A fitted model's guesses for materials that may not exist (not simulated directly)

With ML-r2SCAN, we obtain for BaPd2Ga5 (Immm, orthorhombic) a bulk modulus of 71 GPa. Calculations on Ge10Te6Se84 glass (at.%) with ML-HSE06 (remark: a learned potential made the glass) yield an estimated gap without tail states of 2.14 eV. Calculations on amorphous As36Al15Te49 with ML-r2SCAN (remark: a learned potential made the glass) yield a static dielectric constant of 18.7. Calculations on Y10Hf8Tl8Ge6Te3As5 (P1) with ML-r2SCAN yield a resistivity at 300 K of 60 μΩ cm. With ML-r2SCAN, we obtain for Li2SiAg2Pt3 (P-42m, tetragonal) an estimated band gap of 0.00 eV. With ML-r2SCAN, we obtain for Hf4In4AgAu3F24 (Pmn21, orthorhombic) a bulk modulus of 33.7 GPa. With ML-DD-RSH-CAM, we obtain for a Sr-for-Ag substitution (SrAg) in AgCuIn2S4 (I-42m, tetragonal) (remark: further charges may be stable) a transition level above valence band (+1/0) of 1.54 eV. Calculations on Tl5BO4 (P63/m) (at 300 K) with ML-r2SCAN yield an isotopically pure lattice thermal conductivity of 0.64 W/(m K).